Estimated by a model fitted to DFT

With ML-estimated HSE06, we obtain for a pair made of a substitutional Al impurity at the Si site and interstitial vanadium in alpha-quartz silicon(IV) oxide a binding energy (energy cost of separating the pair) for Al_Si^0 + vanadium_i^2+ -> (Al_Si–vanadium_i)^2+ of 1.46 eV. Calculations on the Sn_Al-Fe_i pair in wurtzite AlN with ML-HSE06 yield a binding energy (attraction positive) for Sn_Al(-1) + Fe_i(0) → Sn_Al–Fe_i(-1) of 0.75 eV. Calculations on the first-neighbour pair formed by As at a site normally held by O and a single Sr atom replacing Sc in cubic Sc2O3 [Ia-3] with estimated HSE06 yield a charge-neutral pair binding energy of 2.43 eV. With ML-HSE06, we obtain for Sr replacing a La atom beside a Sc_Al substitution in rhombohedral LaAlO3 [R-3c] a binding energy for all-neutral constituents of 0.13 eV. Calculations on P occupying one O site as a nearest neighbour of Al at a site normally held by Hf in HfO2 [Pca21] with ML-estimated HSE06 (remark: shallow levels aren't counted) yield an energy of the +2/0 transition above the valence band top of 2.95 eV. Calculations on the C_N-Nb_Ga pair in α-GaN with surrogate HSE06 yield a binding energy when E_F lies at mid-gap of 1.5 eV. Calculations on Na in place of one Zr atom next to Y substituting for Zr in HfZrO4 [Pc] (an ordered alloy) with ML-HSE06 yield a fixed-charge binding energy (q = -2) of 0.05 eV. Calculations on interstitial Ge diffusion in WS2 [P63/mmc] (bulk 2H, charge 0) with ML-r2SCAN yield a diffusion barrier of 0.98 eV.